Estimated by a model fitted to DFT

Formula  Theory  Remark  Work of separation [J/m²]
Fm-3m Au(110) on C2/m TiO(001)  ML-predicted r2SCAN+rVV10  -  2.57
tetragonal BaNb7O9(001) on hexagonal Nb4AlC3(0001)  ML-predicted r2SCAN+rVV10  -  1.87
Pm-3m VIr3(110) on P-6m2 NbN(10-10)  ML-predicted r2SCAN+rVV10  -  3.26
Ru(0001) on LiNbO3(11−20) (lithium niobate structure)  ML-predicted r2SCAN+rVV10  this method failed a lab check: a work of adhesion's change between two substrates  1.52
cubic Pd3Sn(111) on rhombohedral LiPb(11-20)  ML-predicted r2SCAN+rVV10  -  1.81
Pm-3m ZrIr3(111) on R-3c CaCO3(10-14)  ML-predicted r2SCAN+rVV10  this method failed a lab check: work of separation  1.06
tetragonal ThOTe(001) on monoclinic V2Se9(110)  ML-predicted r2SCAN+rVV10  -  0.2
L10 MnPt(001) on cubic LaPd3(110)  ML-predicted r2SCAN+rVV10  -  3.47
hexagonal LaCu2(10-11) on loellingite FeAs2(010)  ML-predicted r2SCAN+rVV10  this method failed a lab check: work of separation  2.28
cubic MgPd(111) on cubic LuRh2(111)  ML-predicted r2SCAN+rVV10  -  3.04
orthorhombic BaZnOS(010) on tetragonal KN3(001)  ML-predicted r2SCAN+rVV10  -  0.53
Fm-3m LaSb(100) on Im-3m Fe(110)  ML-predicted r2SCAN+rVV10  -  2.17
hexagonal Cd(0001) on cubic SrF2(111)  ML-predicted r2SCAN+rVV10  this method failed a lab check: work of separation  0.29
trigonal Ta2C(10-10) on cubic LaPb3(110)  ML-predicted r2SCAN+rVV10  -  2.92
tetragonal Pd4S(110) on hexagonal NbN(10-10)  ML-predicted r2SCAN+rVV10  -  2.24
AgMg(110) on YPO4(100) (zircon structure)  ML-predicted r2SCAN+rVV10  this method failed a lab check: a work of adhesion's change between two substrates  0.71
orthorhombic FeAl3Si2(100) on fcc Al(100)  ML-predicted r2SCAN+rVV10  -  2.06
film of Ni(001) on PtSi(210)  ML-predicted r2SCAN+rVV10  this method has passed no lab check, and failed one on pairs that react  3.51
hexagonal Ni3N(0001) on tetragonal FePt(001)  ML-predicted r2SCAN+rVV10  -  4.65
D022 NbGa3(001) on monoclinic BiVO4(010)  ML-predicted r2SCAN+rVV10  this method failed a lab check: work of separation  1.38
cubic Ge(110) on pyrochlore La2Zr2O7(110)  ML-predicted r2SCAN+rVV10  -  0.9
orthorhombic ScSi(010) on monoclinic Ir4Si5(100)  ML-predicted r2SCAN+rVV10  -  2.49
wurtz-stannite Cu2MgSiS4(010) on trigonal MgCl2(0001)  ML-predicted r2SCAN+rVV10  -  0.21
trigonal Ti2O(10-10) on fcc Ag(111)  ML-predicted r2SCAN+rVV10  -  3.22